Surrogate-model predictions

The Ga(C)–Mg(Si) center in 4H-SiC was studied in estimated hybrid DFT (HSE06), where its binding energy (positive if they attract) (Ga_C(0) + Mg_Si(0) → Ga_C–Mg_Si(0)) equals 2.14 eV.
The K(W)–Beᵢ center in 2H-WSe₂ was studied in estimated hybrid DFT (HSE06), where its binding energy (positive if they attract) (K_W(-1) + Be_i(+2) → K_W–Be_i(+1)) equals 1.57 eV.
Within ML-predicted hybrid DFT (HSE06), the Sc(Zn)–Sr(Zn) center in zinc-blende ZnS (No. 216) is found to have a binding energy (positive if they attract) (Sc_Zn(0) + Sr_Zn(0) → Sc_Zn–Sr_Zn(0)) of 0.1 eV.
Within ML-DFT (r2SCAN), interstitial oxygen diffusion in ordered zinc-blende Si₀.₅Ge₀.₅ (q=-2) is found to have a migration barrier of 1.85 eV.